Properties predicted by machine learning for materials that may not exist (not calculations):

| formula | space group | case | method | remark | result |
|---|---|---|---|---|---|
| melt-quenched amorphous tellurium bismuth aluminum oxide (Te0.85Bi0.09Al0.06O1.925) | - | - | ML-r²SCAN+rVV10 | a learned potential made the glass | density 5.76 g/cm³ |
| interface of La0.5Y0.5Sc0.75Lu0.25O3 with PbSnO3 on a (001) PbHfO3 substrate | - | - | an ML model of a dielectric-dependent hybrid with spin–orbit coupling | this method failed a lab check | electron barrier from the first layer into the second -2.75 eV |
| melt-quenched amorphous IGTO (Ga:Sn:In = 46:39:15) | - | - | ML-r²SCAN+rVV10 | a learned potential made the glass | Young's modulus 125 GPa |
| Sc | I41/amd | dilute Ta solute | ML-r²SCAN | - | heat of solution from its element 0.79 eV |
| amorphous Fe55C24Cr21 | - | - | ML-r²SCAN | a learned potential made the glass; the modulus is about 15% above a fully relaxed glass's | Young's modulus 166 GPa |
| K3FeSc2Ir2O9 | P-6m2, #187 | - | ML-r²SCAN | - | bulk modulus 138 GPa |
| PbZr0.25Ti0.75O3/NaSbO3 on CaTiO3(001) | - | - | an ML model of a dielectric-dependent hybrid with spin–orbit coupling | this method failed a lab check | electron barrier from the first layer into the second -0.61 eV |
| LiYFeH6 | F-43m, #216 | - | ML-r²SCAN | - | bulk modulus 75 GPa |
| NiPd5Zn6 | Cmmm | - | ML-r²SCAN | - | bulk modulus 163 GPa |
| NiCu2Zn9 | P-1, #2 | - | ML-r²SCAN | - | formation energy -0.09 eV/atom |
| P2_1/c Co2Al9(011) on top of P-6m2 MoC(10-10), coincidence cell 2 | - | - | ML-r²SCAN+rVV10 | this method failed a lab check | work of separation 3.78 J/m² |
| Li4CaSi2S2 | P-3m1 | - | ML-r²SCAN | - | shear modulus 41.0 GPa |
| (111)-oriented Co12Si3Ir surface | P2/m, #10 | - | ML-r²SCAN | - | work function 4.74 eV |
| 1L MoSi2N4/Co(10-10) interface | - | - | ML-r²SCAN+rVV10 with HSE06 band edges | this method failed a lab check | electron barrier 0.05 eV |
| Fe9HgHf2 | P4/mmm, #123 | - | ML-r²SCAN | - | predicted band gap 0.00 eV |
| Sc2Sb on top of 4H-SiC(0001) | - | - | ML-r²SCAN with HSE06 band edges | this method failed a lab check | electron barrier 1.10 eV |
| AgP2Se | Pbca, #61 | vacancy on the P sublattice, in the growth that favours it most | ML-r²SCAN+rVV10 with HSE06 band edges | further charges may be stable | formation energy with Fermi level in mid gap 1.60 eV |
| ZnGa2HfS6 | C2, #5 | - | ML-r²SCAN+rVV10 | - | formation energy -1.10 eV/atom |
| (01-11)-oriented Gd2O3 surface | P-3m1, #164 | from the bulk band edges | ML-r²SCAN | - | ionization energy 5.74 eV |
| (10-1)-oriented CsY4MgBiTe9 surface | P2_1/m, #11 | - | ML-r²SCAN+rVV10 | - | ionization energy 4.54 eV |
| Sr2Rh3SnGe4 | P2/m, #10 | - | ML-r²SCAN | - | shear modulus 33.6 GPa |
| GaF3 | I4/m | - | ML-r²SCAN+U and HSE06 | - | electronic permittivity 2.05 |
| ZrPt3 on top of Ga2AsSb(110) | - | - | ML-r²SCAN | - | interface energy 0.68 J/m² |
| Ce6Mg23C | Fm-3m, #225 | - | ML-r²SCAN | - | predicted band gap 0.00 eV |
| ordered FrK0.5Na0.5I2 | P2/m, #10 | - | ML-r²SCAN+rVV10 | - | mean electron effective mass 0.32 m_e |
| Pb6In10S21 | C2/m, #12 | - | ML-r²SCAN+rVV10 | - | hole mass 1.11 m_e |
| TiV3Pd12 | P4/mmm, #123 | - | ML-r²SCAN | - | formation energy -0.36 eV/atom |
| TiPd5Au2 | P4/mmm | (110) surface | ML-RPBE | - | adsorption energy of H by RPBE -0.28 eV |
| I4_1/amd YSi2(103) on top of P2_1/m HfS3(001) | - | - | ML-r²SCAN+rVV10 | this method failed a lab check | work of separation 0.46 J/m² |
| Mg12Cd4Se15 | P-1, #2 | - | ML-r²SCAN | - | mean electron effective mass 0.29 m_e |
| CaCu2TiO4 | P2_1/c, #14 | - | ML-r²SCAN | - | static dielectric constant 19.9 |
| Nb2O5 | Pmmn, #59 | - | ML-r²SCANh | - | static dielectric constant 25.8 |